Machine-learning estimates for materials that may not exist:

ML-hybrid DFT (HSE06) predicts that the (120) surface of KNaLiAs (Pmn21) (from the bulk band edges) has an ionization potential of 2.70 eV.
ML-hybrid DFT (HSE06) gives the (212) surface plane of SmRhS$_{3}$ (No. 62) (from the bulk band edges) (remark: 4f levels left out) an ionization potential of 5.94 eV.
ML-hybrid DFT (HSE06) gives the (0001) surface plane of FeCSO$_{3}$F$_{3}$ (No. 148) (from the bulk band edges) an ionization potential of 7.62 eV.
ML-hybrid DFT (HSE06) gives the (11-22) surface of ZrSi2N4 (P31) (from the bulk band edges) an ionization potential of 6.44 eV.